Neural-network predictions (not calculations):

[ML-HSE06 with spin–orbit coupling] In0.6875Al0.3125As0.75Sb0.25/Hg0.0625Cd0.9375S0.8125Se0.0625Te0.125 heterojunction on InAs(001) (remark: this method failed a lab check): conduction-band offset (Hg0.0625Cd0.9375S0.8125Se0.0625Te0.125 minus In0.6875Al0.3125As0.75Sb0.25) = -0.17 eV